Calculated results with some random noise added

Within approximate DFT-HSE06, a substitutional C impurity at the O site complexed with a substitutional Si impurity at the Hf site (CO–SiHf) in m-HfO2 is found to have a binding energy for C_O^-2 + Si_Hf^0 → (C_O–Si_Hf)^-2 (positive = bound) of 1.45 eV.

A substitutional Hf impurity at the Si site complexed with a substitutional O impurity at the N site (HfSi–ON) in beta-N4Si3 [P6_3/m, no. 176] was studied in approximate DFT-HSE06 (remark: the host may rearrange around O_N(0)), where its binding energy for neutral defects (positive = bound) equals 0.82 eV.

Ga on As's site next to interstitial H in zinc-blende GaAs [F-43m] was studied in approximate DFT-HSE06, where its binding energy for Fermi energy at the valence band edge (positive = bound) equals 0.8 eV.

A substitutional P impurity at the Si site complexed with an O interstitial defect (P_Si–O_i) in 4H-CSi was studied in approximate DFT-HSE06, where its binding energy for Fermi energy at mid-gap (positive = bound) equals 0.12 eV.

Within approximate DFT-HSE06, a substitutional C impurity at the O site complexed with an O monovacancy (CO–VO) in alpha-quartz O2Si (remark: the host may rearrange around C_O–v_O(+4); C_O–v_O(+4) may not be converged) is found to have a binding energy for Fermi energy at the valence band edge (positive = bound) of -2.58 eV.

Within approximate DFT-HSE06, a substitutional Ga impurity at the Sn site complexed with a substitutional Ga impurity at the Sn site (GaSn–GaSn) in rutile O2Sn [P4_2/mnm, no. 136] is found to have a binding energy for Ga_Sn^-1 + Ga_Sn^-1 → (Ga_Sn–Ga_Sn)^-2 (positive = bound) of -0.26 eV.

Within approximate DFT-HSE06, Zn on Ga's site next to interstitial H in zinc-blende GaSb [F-43m] is found to have a binding energy for Zn_Ga^-1 + H_i^+1 → (Zn_Ga–H_i)^0 (positive = bound) of 0.03 eV.

A substitutional C impurity at the O site complexed with a substitutional Zr impurity at the Al site (CO–ZrAl) in sapphire (Al2O3) was studied in approximate DFT-HSE06, where its binding energy for C_O^+2 + Zr_Al^+1 → (C_O–Zr_Al)^+3 (positive = bound) equals -0.37 eV.

Within approximate DFT-HSE06, In on Zn's site next to In on Zn's site in wurtzite ZnO [P63mc] is found to have a binding energy for Fermi energy at the valence band edge (positive = bound) of -0.28 eV.

A substitutional N impurity at the P site complexed with a substitutional Si impurity at the Ga site (NP–SiGa) in GaP was studied in approximate DFT-HSE06, where its binding energy for Fermi energy at mid-gap (positive = bound) equals -0.33 eV.

Sn on Ga's site next to a vacancy of Ga in beta-Ga2O3 [C2/m] was studied in approximate DFT-HSE06 (remark: Sn_Ga–v_Ga can rearrange into a lower defect; v_Ga can rearrange into a lower defect), where its binding energy for Sn_Ga^+1 + V_Ga^-1 → (Sn_Ga–V_Ga)^0 (positive = bound) equals 0.51 eV.

A substitutional N impurity at the O site complexed with a La monovacancy (NO–VLa) in rhombohedral AlLaO3 [R-3c, no. 167] was studied in approximate DFT-HSE06, where its binding energy for N_O^+3 + V_La^0 → (N_O–V_La)^+3 (positive = bound) equals 4.1 eV.

Within approximate DFT-HSE06, a vacancy of Si next to a vacancy of Si in zinc-blende SiGe [F-43m] (an ordered alloy) (remark: v_Si–v_Si(+1) can rearrange into a lower defect; v_Si–v_Si can rearrange into a lower defect) is found to have a binding energy for Fermi energy at the valence band edge (positive = bound) of 0.99 eV.

Within approximate DFT-HSE06, a substitutional Si impurity at the B site complexed with a B monovacancy (SiB–VB) in cubic AsB [F-43m, no. 216] is found to have a binding energy for Fermi energy at the valence band edge (positive = bound) of 0.32 eV.

Within approximate DFT-HSE06, Y on Zr's site next to interstitial H in monoclinic ZrO2 [P21/c] is found to have a binding energy for Y_Zr^-1 + H_i^+1 → (Y_Zr–H_i)^0 (positive = bound) of 0.79 eV.

A substitutional As impurity at the N site complexed with a substitutional Cd impurity at the Ga site (AsN–CdGa) in GaN was studied in approximate DFT-HSE06 (remark: As_N–Cd_Ga(+3) can rearrange into a lower defect; As_N–Cd_Ga can rearrange into a lower defect), where its binding energy for As_N^+1 + Cd_Ga^+1 + h⁺ → (As_N–Cd_Ga)^+3 (positive = bound) equals 1.89 eV.

A substitutional F impurity at the O site complexed with a substitutional Mg impurity at the Ti site (FO–MgTi) in tetragonal O3SrTi [I4/mcm, no. 140] was studied in approximate DFT-HSE06 (remark: sensitive to the host's soft mode; the perfect host can distort, which the reference lacks; the host may rearrange around F_O–Mg_Ti(+1); the host may rearrange around Mg_Ti(0)), where its binding energy for F_O^+1 + Mg_Ti^0 → (F_O–Mg_Ti)^+1 (positive = bound) equals -0.27 eV.

Within approximate DFT-HSE06, a substitutional Sb dopant complexed with an O interstitial defect (Sb_Ge–O_i) in Ge is found to have a binding energy for Sb_Ge^+1 + O_i^0 → (Sb_Ge–O_i)^+1 (positive = bound) of 0 eV.

A substitutional Bi dopant complexed with a substitutional Te dopant (BiSi–TeSi) in Si was studied in approximate DFT-HSE06, where its binding energy for neutral defects (positive = bound) equals 1.08 eV.

Al on Zr's site next to Mg on Hf's site in HfZrO4 [Pc] (an ordered alloy) was studied in approximate DFT-HSE06 (remark: the host may rearrange around Al_Zr–Mg_Hf(0); Al_Zr–Mg_Hf can rearrange into a lower defect; the host may rearrange around Mg_Hf(0)), where its binding energy for Al_Zr^0 + Mg_Hf^0 → (Al_Zr–Mg_Hf)^0 (positive = bound) equals 1.1 eV.

A substitutional C impurity at the O site complexed with a substitutional N impurity at the O site (CO–NO) in c-In2O3 was studied in approximate DFT-HSE06 (remark: C_O–N_O(+5) may not be converged; C_O(+6) may not be converged), where its binding energy for Fermi energy at mid-gap (positive = bound) equals 2.72 eV.

F on O's site next to Si on Sc's site in cubic Sc2O3 [Ia-3] was studied in approximate DFT-HSE06, where its binding energy for neutral defects (positive = bound) equals 1 eV.

A substitutional W impurity at the In site complexed with a Zn antisite on the Ga site (WIn–ZnGa) in GaInO4Zn [P2/m, no. 10] (alloy in an ordered configuration) was studied in approximate DFT-HSE06, where its binding energy for W_In^+2 + Zn_Ga^-1 → (W_In–Zn_Ga)^+1 (positive = bound) equals 0.62 eV.

Within approximate DFT-HSE06, a substitutional Si impurity at the B site complexed with a H interstitial defect (Si_B–H_i) in hexagonal BN is found to have a binding energy for Si_B^+1 + H_i^-1 → (Si_B–H_i)^0 (positive = bound) of 2.77 eV.